Estimates, from a fitted model

# ML-estimated band gap [eV]
Al₀.₁₂Ga₁.₈₈Se₃ is 2.30
Cs2RbEuBr6 is 2.59
LaZnO₃ is 3.47
Mg4SeO3 is 5.26
K₀.₉₈ScTl₀.₀₂S₂ is 3.09
Pr3TeO6Cl3 is 3.58
LuHoFe₂S₆ (#185) is 0.73
Na₀.₉₈K₀.₀₂BrO₃ is 5.80
Eu5SiF6O4 (C2/c) is 2.27
Li3EuAs2 is 1.14
Ag₃VS₄ is 1.28
Mn₀.₈₉Zn₀.₁₁GeN₂ is 2.69
Eu(ScSe2)2 (Fddd) is 1.48
LiNb0.64Ta0.36O3 (R3c) is 3.97
Ag₂Pd(NO₄)₂ is 2.29
GdGe₀.₀₅Ti₀.₉₅TaO₆ is 3.85
Hf₀.₇₅Si₂.₂₅N₄ is 4.27
Be0.05Sr0.95Se is 3.78
WSe2.08F0.92 is 1.34
CaZrS₂.₀₉O₀.₉₁ is 2.60
Bi₀.₉Sb₀.₁TeBr is 0.64
Bi2Te0.29S2.71 is 0.76
NaTe₅In₃ is 1.39
LiTmS₂ is 3.63